Estimates, from a fitted model

# ML-estimated formation enthalpy [eV/atom]; ML-estimated Young's modulus [gigapascals]
CF2Nd2, -2.62 115
HgPt2, -0.04 131
F2NaNbO2, -3.01 86
S2Tb, -1.97 115
CeSn2, -0.68 86
H2Ir3O7, -0.90 168
Br2ClNaO2, -0.58 17.8
BrFeO5Os2, -1.17 126
Dy4Sb3, -1.17 93
Nd0.97Pr0.03CoO2.985, -2.59 225
CrFSe, -1.67 68
orthorhombic BiS0.7Se0.3I (Pnma, no. 62), -0.39 30.3
O11Se4Tb2, -1.89 56
AsSe3Y3, -1.99 86
I41/amd TaSiO4, -3.07 313
Si2Pd5, -0.65 156
I41/amd Cs6HfFeF12, -3.21 34.2
GeH4O10Te2, -1.24 93
O3Sc, -2.45 164
Be13Er, -0.18 270
F2IKLi2, -2.55 41.1
Mn2O11Sc2Zr2, -3.14 239
FeLa5Pb3, -0.62 58
TmAlO3, -3.77 306
Mo4O11Y2, -2.63 188
ErNO4, -1.80 91
FeH3Na, -0.16 63
Al4SiS4, -0.99 73
LiO2Sr, -2.37 111
Bi0.94As0.06, 0.02 37.7
NbRe3, -0.06 319
PdZn13, -0.16 112